{"formula": "Ca₄Ir₄O₁₁", "sg": "C2/c", "xc": "ML-HSE06", "energy advantage of parallel spin alignment over the best alternative arrangement [meV per magnetic atom]": -4}
{"formula": "HfCoPd2", "sg": "R-3m", "xc": "ML-r2SCAN", "energy advantage of parallel spin alignment over the best alternative arrangement [meV per magnetic atom]": -18}
{"formula": "Ti₃NiPtAu₂C₃", "sg": "P3m1", "xc": "ML-r2SCAN", "energy advantage of parallel spin alignment over the best alternative arrangement [meV per magnetic atom]": 1}
{"formula": "Cu5S4", "sg": "I4/m", "xc": "ML-r2SCAN+rVV10", "energy advantage of parallel spin alignment over the best alternative arrangement [meV per magnetic atom]": 1}
{"formula": "Sb₂MoO₃", "sg": "P-1", "xc": "ML-r2SCAN", "energy advantage of parallel spin alignment over the best alternative arrangement [meV per magnetic atom]": -9}
{"formula": "BaSrFe₄O₇", "sg": "Cc", "xc": "ML-r2SCAN+U", "energy advantage of parallel spin alignment over the best alternative arrangement [meV per magnetic atom]": -115}
{"formula": "Zr4CrBi2", "sg": "I4/mcm", "xc": "ML-r2SCAN", "energy advantage of parallel spin alignment over the best alternative arrangement [meV per magnetic atom]": -24}
{"formula": "GeLu₂Fe₉", "sg": "R-3m", "xc": "ML-r2SCAN", "energy advantage of parallel spin alignment over the best alternative arrangement [meV per magnetic atom]": 60}
{"formula": "NiCuC", "sg": "C2/m", "xc": "ML-r2SCAN", "energy advantage of parallel spin alignment over the best alternative arrangement [meV per magnetic atom]": -2}
{"formula": "Co(IO3)3", "sg": "P63", "xc": "ML-r2SCAN+U", "energy advantage of parallel spin alignment over the best alternative arrangement [meV per magnetic atom]": -1}
{"formula": "MnNb(PO₄)₂", "sg": "P2₁/m", "xc": "ML-r2SCAN+U", "energy advantage of parallel spin alignment over the best alternative arrangement [meV per magnetic atom]": -4}
{"formula": "HfTaCu₂SnMoO₁₂", "sg": "P-1", "xc": "ML-r2SCAN+rVV10", "energy advantage of parallel spin alignment over the best alternative arrangement [meV per magnetic atom]": -8}
{"formula": "V₇Fe₁₇Ga₈", "sg": "I4mm", "xc": "ML-r2SCAN", "energy advantage of parallel spin alignment over the best alternative arrangement [meV per magnetic atom]": -73}
{"formula": "TiNi₂O₄", "sg": "P2₁/m", "xc": "ML-r2SCAN+U", "energy advantage of parallel spin alignment over the best alternative arrangement [meV per magnetic atom]": -31}
{"formula": "Ce₄AlS₃", "sg": "R-3m", "xc": "ML-PBEsol", "energy advantage of parallel spin alignment over the best alternative arrangement [meV per magnetic atom]": 0}
{"formula": "Eu₃V₂IrO₁₀", "sg": "Pmm2", "xc": "ML-r2SCAN", "energy advantage of parallel spin alignment over the best alternative arrangement [meV per magnetic atom]": 1}